Rough figures, taken from calculations and perturbed at random.

The approximate r2SCAN+rVV10 with HSE06 band edges data give the hole barrier from the lower sheet into the upper for a hafnium trisulfide/Bi₂Te₂S van der Waals heterostructure (remark: this method failed a lab check: barrier for holes) as about 0.55 eV.
The table lists the approximate r2SCAN+rVV10 with HSE06 band edges hole barrier from the lower sheet into the upper for ZrSSe on Mo0.5W0.5Se2 (remark: this method failed a lab check: barrier for holes) as 0.7 eV.
At the approximate r2SCAN+rVV10 with HSE06 band edges level, the hole barrier from the lower sheet into the upper for a CdPSe₃/PtTeSe van der Waals heterostructure (remark: this method failed a lab check: barrier for holes) is 1.42 eV.
Result for a boron nitride/molybdenum diselenide van der Waals heterostructure (remark: this method failed a lab check: barrier for holes), approximate r2SCAN+rVV10 with HSE06 band edges level, hole barrier from the lower sheet into the upper: about 1.03 eV.
For CdCl2 on GaS (remark: this method failed a lab check: barrier for holes), the hole barrier from the lower sheet into the upper expected from approximate r2SCAN+rVV10 with HSE06 band edges is 2.26 eV.
The value we adopt for the approximate r2SCAN+rVV10 with HSE06 band edges hole barrier from the lower sheet into the upper of HfNI on HgI2 (remark: this method failed a lab check: barrier for holes) is about -1.42 eV.
